Estimates for ideal, clean interfaces

Within ML-predicted r2SCAN+rVV10, a film of NbTe4(111) (P4/mcc) on Ni3N(0001) (P6322) is found to have a work of separation of 2.36 J/m2.